| Formula | Symmetry | Case | Method | Remark | Result |
|---|---|---|---|---|---|
| Y4Sb2AsS | P2/m | - | ML-r2SCAN+rVV10 | - | plasma energy ħω_p 3.66 eV |
| Zr3VFe6Pt14 | Pm | - | ML-DFT-r2SCAN | - | bulk resistivity at room temperature 36.5 uOhm cm |
| Na4BaS3 | Cc | - | ML-r2SCAN+U | - | estimated band-gap energy 2.99 eV |
| Bi2Se3(0001) on top of FeAs2(101) | - | - | ML-r2SCAN+rVV10 with HSE06 band edges | - | valence-band edge of Bi2Se3 above that of FeAs2 -0.38 eV |
| Bi2MgSnO6 | R3 | - | ML-DFT-r2SCAN | - | ΔH_f -1.78 eV per atom |
| MgF2(110) (rutile type)–Bi(0001) interface | - | - | ML-r2SCAN+rVV10 with HSE06 band edges | - | electron barrier height 2.64 eV |
| C14H12CuAs6NiO2 | C2/c | - | ML-r2SCAN+rVV10 | - | compression modulus 14.2 GPa |
| In0.0625Al0.125Ga0.8125As/InxGa1−xAs (x = 0.25) interface on AlP0.9375Sb0.0625(001) | - | - | ML-HSE06 + spin-orbit coupling | this method failed a lab check | valence-band edge of In0.0625Al0.125Ga0.8125As above that of In0.25Ga0.75As -0.15 eV |
| Au host with F solute at T = 550 K | - | - | ML-DFT-r2SCAN | - | free energy of grain boundary segregation -0.46 eV |
| Ge1−xSnx (x = 0.125)/In0.25Al0.5Ga0.25As0.875P0.125 interface on GaAs0.8125P0.1875(001) | - | - | ML-HSE06 + spin-orbit coupling | this method failed a lab check | conduction-band edge of In0.25Al0.5Ga0.25As0.875P0.125 above that of Ge0.875Sn0.125 0.32 eV |
| monolayer MoSi2N4 on NiSi2(111) | - | - | ML-r2SCAN+rVV10 with HSE06 band edges | this method failed a lab check | electron barrier height 0.83 eV |
| Y2HfSi2 | P4/mbm | Y and Hf on each other's sites, charge: 0 | ML-DFT-r2SCAN | - | E_f (close antisite pair) 0.62 eV |
| ScAuGa5 | P4/mmm | - | ML-DFT-r2SCAN | - | plasma energy ħω_p 5.96 eV |
| Ag2FeBiS4 | I-4 | - | ML-DFT-r2SCAN | - | estimated band-gap energy 0.75 eV |
| CrZr31O15N33 | P1 | - | ML-DFT-r2SCAN | - | estimated band-gap energy 0.75 eV |
| glassy hafnium tantalum lanthanum oxide (Ta/(Hf+Ta+La) = 0.1, La/(Hf+Ta+La) = 0.03) | - | - | ML-r2SCAN+rVV10 | a learned potential made the glass | Young modulus 143 GPa |
| glassy Ge–Si–Se–S (25 at.% Ge, 18 at.% Si, 12 at.% Se and 45 at.% S) | - | - | ML-r2SCAN+D3 | a learned potential made the glass | estimated bandgap without tail states 2.09 eV |
| Rb2Mn3Cr4Ru3O22 | R-3 | - | ML-r2SCAN+U+rVV10 | - | ΔH_f -1.77 eV per atom |
| Tb3ONSe2 | C2/m | As on Se's site | ML-DFT-HSE06 | further charges may be stable; 4f levels left out | (+/0) CTL above the VBM 1.01 eV |
| Ta2MoP6Ir3O20 | Cm | - | ML-r2SCAN+U+rVV10 | - | shear elastic modulus 41.5 GPa |
| bcc barium | - | dilute Si solute | ML-DFT-r2SCAN | - | ΔH_sol (elemental solute reference) -0.15 eV |
| CsHoSnSe3 | Cmcm | calculated at 300 K | ML-r2SCAN+rVV10 | - | lattice thermal conductivity κ_pure of isotopically pure material 1.15 W/m·K |
| amorphous Zr50Si42Ta8 oxide | - | - | ML-r2SCAN+rVV10 | a learned potential made the glass | energy of formation from the elements -3.28 eV per atom |
| VBi2P3O12F2 | P21 | - | ML-r2SCAN+rVV10 | - | estimated band-gap energy 2.23 eV |
| amorphous Zr0.8Be0.2O1.54N0.17 on GaN | - | - | ML-r2SCAN with hybrid band edges | a learned potential made the glass; this method failed a lab check | ΔE_c (barrier for electrons) 1.17 eV |
| Be3InSbP2 | Cm | In self-interstitial | ML-r2SCAN+rVV10 with HSE06 band edges | further charges may be stable | (+/0) CTL above the VBM 0.90 eV |
| amorphous La66Y27Sr7 oxide | - | - | ML-DFT-r2SCAN | a learned potential made the glass | static relative permittivity 23.1 |
| C20H20F6O4PSe12 | P-1 | neutral vacancy on the O sublattice, O-rich growth conditions | ML-r2SCAN+rVV10 | - | ΔE_f 2.48 eV |
| Nb3Ge | P42/n | (120) surface | ML-DFT-PBEsol | - | WF 4.00 eV |
| vanadium pentoxide | P21/c | - | ML-r2SCANh | - | static ε_r 19.4 |
| Fd-3m Y2Ti2O7(110) on P-1 HfZrO4(001) [baddeleyite (001)] | - | - | ML-r2SCAN+rVV10 with HSE06 band edges | - | valence-band edge of Y2Ti2O7 above that of HfZrO4 -0.19 eV |
| ordered RbSrGa2Sb1.5P1.5 | P-1 | - | ML-r2SCAN+rVV10 | - | shear elastic modulus 22.4 GPa |